Estimated by a model fitted to DFT

crystal & space group & system & functional & result \\
\hline
ZnSe & - & P_Se–V_Se complex [0], zinc-blende & estimated r2SCAN & activation energy for migration 2 eV \\
C & Fd-3m & Al migration by the vacancy mechanism, diamond-cubic, on C's site, paired with a vacancy of C, charge +1 & ML-predicted HSE06 & kinetic barrier to long-range diffusion 8.87 eV \\
monoclinic ZrO2 & - & 0 state of Mg in interstitial configuration & ML-r2SCAN & migration barrier 2.17 eV \\
Ge & Fd-3m & migration of interstitial P, diamond-cubic, charge +1 & ML-r2SCAN & kinetic barrier to long-range diffusion 0.41 eV \\
ZnTe & F-43m & interstitial Pt [+1], zinc-blende & ML-predicted r2SCAN & migration energy 0.41 eV \\
ZnO & P63mc & nickel migration by the interstitial mechanism, wurtzite, charge 0 & ML-r2SCAN & migration barrier 0.71 eV \\
InP & F-43m & silver migration by the interstitial mechanism, zinc-blende, charge +2 & ML-predicted r2SCAN & migration barrier 0.59 eV \\
Sc2O3 & - & Br on interstitial sites, q = +3, bixbyite & ML-estimated r2SCAN & rate-limiting migration barrier 1.95 eV \\
MgO & - & Mn(i) in the +3 charge state, rock-salt & surrogate r2SCAN & rate-limiting migration barrier 0.96 eV \\
Nb & - & substitutional Au on the Nb sublattice diffusing with a Nb vacancy, bcc & ML-r2SCAN & migration energy 1.26 eV \\
LiTaO3 & R3c & Sb_int in the +3 charge state, rhombohedral & ML-predicted r2SCAN & rate-limiting migration barrier 2.02 eV \\
ZnS & F-43m & Ti migration by the interstitial mechanism, zinc-blende, charge +1 & estimated HSE06 & migration barrier 1.14 eV \\